Predictions of a model fitted to DFT (not first-principles results):

| crystal | symmetry | functional | E [GPa] |
|---|---|---|---|
| Al₂CuPtY | I-4m2, no. 119 | ML-DFT (r2SCAN) | 86 |
| LaCo6Ge4 | P-6m2 | ML-DFT (r2SCAN) | 188 |
| K2CdGeO4 | Pca21 | ML-DFT (r2SCAN) | 51 |
| Nb₄S₈Sb | P6₃/mmc, no. 194 | ML-DFT (r2SCAN) | 105 |
| Mo₂N | Cmcm, no. 63 | ML-DFT (r2SCAN) | 323 |
| GeP₂Rh₃ | P2₁/m, no. 11 | ML-r2SCAN+rVV10 | 221 |
| O₂Pr₂Te | P6₃/mmc, no. 194 | ML-DFT (r2SCAN) | 117 |
| ordered MgSn₀.₅Si₀.₅P₂ | I-4, no. 82 | ML-r2SCAN+rVV10 | 85 |
| B₂Ni₅Y | I4/mmm, no. 139 | ML-DFT (r2SCAN) | 217 |
| Ge₂IrLa₅ | Pbam, no. 55 | ML-DFT (r2SCAN) | 62 |
| Ga₉Pd₂Sc₃ | P-3, no. 147 | ML-DFT-PBEsol | 117 |
| B₂CaOs₂ | Fddd, no. 70 | ML-DFT (r2SCAN) | 168 |
| HfNb2Se3 | P2/c | ML-DFT (r2SCAN) | 130 |
| GaTe₃Zn | P-1, no. 2 | ML-r2SCAN+rVV10 | 33 |
| AgCO₂ | P2₁/c, no. 14 | ML-r2SCAN+rVV10 | 50 |
| BiCd₂Hf₂N | P4mm, no. 99 | ML-r2SCAN+rVV10 | 92 |